According to ML-r²SCAN+rVV10, C₁₀I₁₈MnN₆O₂ (space group P-1, #2) has a magnetization M of 0.073 μB per atom.

According to ML-r²SCAN+rVV10, AuInF₃ (space group P2₁, #4) has a magnetization M of 0.000 μB per atom.